the interface of In0.8125Al0.125Ga0.0625As with In0.125Ga0.875As0.125Sb0.875, coherently strained to (001)-oriented GaSb was studied in ML-HSE06 with spin–orbit coupling (remark: this method failed a lab check), where its CBO (In0.125Ga0.875As0.125Sb0.875 − In0.8125Al0.125Ga0.0625As) equals 0.52 eV.